These calculated values have been blurred a little, so none is exact.

Property: unrelaxed work of separation; system: crystalline Mo3Pt/alumina, with 2 interfacial O atoms per nm² (remark: a learned potential made the glass); approximate DFT (r2SCAN) value: about 2.06 J m-2.
According to approximate DFT (r2SCAN), the unrelaxed work of separation for crystalline Pt on amorphous ZrO2 with 7 O/nm² between them (remark: a learned potential made the glass) equals about 1.48 J m-2.
The approximate r²SCAN+rVV10 number for the unrelaxed work of separation W_sep of monolayer PtSe2 on TaC(100) is 1.57 J m-2.
The entry for monolayer PdSe2 on TiSe2 records the approximate r²SCAN+rVV10 unrelaxed work of separation W_sep as about 0.34 J m-2.
Approximate DFT (r2SCAN) puts the unrelaxed work of separation for crystalline NbTiN2/zirconia (remark: a learned potential made the glass) at 2.4 J m-2.
What does approximate DFT (r2SCAN) give for the unrelaxed work of separation of crystalline Ru3Ni/hafnium oxide, with 2 interfacial O atoms per nm² (remark: a learned potential made the glass)? 1.39 J m-2.
With exchange and correlation described by approximate DFT (r2SCAN), the unrelaxed work of separation for crystalline Ni3Tc on amorphous HfO2 with 4.5 O/nm² between them (remark: a learned potential made the glass) is 2.9 J m-2.
